Task: estimate the ML-HSE06 with spin–orbit coupling result for the interface of AlSb with In$_{0.6875}$Al$_{0.3125}$As$_{0.75}$Sb$_{0.25}$ (substrate: GaAs(001)).
Answer: estimated bandgap of the first layer 0.67 eV